Estimates for ideal, clean interfaces

compound, method, remark, result
ZnS(0001)B (P63mc) on a SnS2(0001) (P-3m1) substrate, ML-estimated r2SCAN+rVV10, -, ideal work of separation (W_sep) 0.1 J m⁻²
Ir(111) (Fm-3m) on a HoTl(111) (Pm-3m) substrate, ML-estimated r2SCAN+rVV10, -, ideal work of separation (W_sep) 3.7 J m⁻²
BaPd(010) (Cmcm) on a CuS(0001) (P63/mmc) substrate, ML-estimated r2SCAN+rVV10, -, ideal work of separation (W_sep) 1.7 J m⁻²
LaGa2(10-11) (P6/mmm) on a ZrPtGe(100) (Pnma) substrate, ML-estimated r2SCAN+rVV10, -, ideal work of separation (W_sep) 2.4 J m⁻²
RuAl(110) on W2B(101) (CuAl2 structure), ML-estimated r2SCAN+rVV10, "this method has passed no lab check, and failed one on pairs that react", separation work 4.8 J m⁻²
Ti-terminated Ti3AlC2(0001)–Ca(001) interface, ML-estimated r2SCAN+rVV10, "this method has passed no lab check, and failed one on pairs that react", separation work 2 J m⁻²
HfSiS(001) (P4/nmm) on a CsCuO(010) (Cmcm) substrate, ML-estimated r2SCAN+rVV10, this method failed a lab check: work of separation, ideal work of separation (W_sep) 0.3 J m⁻²
P6/mmm SrPd5(0001) on Im-3m Li(110), ML-estimated r2SCAN+rVV10, -, ideal work of separation (W_sep) 3 J m⁻²